Estimates, from a fitted model

For each compound: ML-estimated thermal conductivity [W/(m K)]; ML-estimated Debye temperature [kelvin]; ML-estimated formation energy [eV atom⁻¹]; ML-estimated modulus of rigidity [GPa]
Ho3SbS3 [R3m], 1.6 260 -1.98 35
Li5CuSb2, 2.5 330 -0.56 28
Sn0.1Pb0.9S, 1.1 200 -0.50 28
AlGa6Sb3As4, 6.2 300 -0.34 39
InSb0.75As0.25, 6.2 210 -0.17 24
ScPbRu, 9 260 -0.45 54
CeSbS2O, 0.9 260 -1.90 30
AsNClF, 1.4 170 -0.65 5.8
BeAl1.99Cr0.01O4, 31 1100 -3.43 160
Zr0.84Y0.16O1.926, 2.1 550 -3.79 80
Ho1.93Co0.07O3 [Ia-3], 6.4 400 -3.84 68
ZnIn1.84Ga0.16Te4, 1.8 180 -0.46 17
Pr4Zn3H6O12, 2.4 380 -2.35 39
TmH6N3O9, 1.2 290 -0.92 11
Mg2Ge0.13Si0.87, 4.5 560 -0.24 48
CuFPbBiO3 [P4/nmm], 1.3 240 -1.38 26
Er3Fe5O12, 5.4 500 -2.60 74
MgTlBi, 11 110 -0.16 11
Ho3SbS7, 0.8 280 -1.68 33
Na2MgBi2, 2.4 160 -0.42 12
ScSiSe3 [R-3], 3.6 230 -1.23 21
Cd4Zr3Se10, 1.0 200 -1.11 20
Cs3GaSe3, 0.54 130 -1.30 7.1
CdCuS, 1.6 250 -0.39 27